Estimates for ideal, clean interfaces

- TbMg(110) (Pm-3m)/Cr5B3(001) (I4/mcm) interface: ML-predicted r2SCAN+rVV10 work of separation per unit area 3.55 J m⁻²